Estimates, from a fitted model

Columns: ML-estimated formation enthalpy [eV per atom]; ML-estimated melting temperature [kelvins]
Ba₂SiH₂O₅: -2.71 1327
N₅Ge₄: -0.22 1829
Lu₅Co₂: -0.23 1177
KGd₃F₁₀: -4.21 1368
Cs₃Ba₂CeCl₁₀: -2.62 1057
Ti₄Rh: -0.36 1687
Ca2Si2C: -0.35 1494
Mn₃Al₂(ZrO₄)₃: -3.19 1995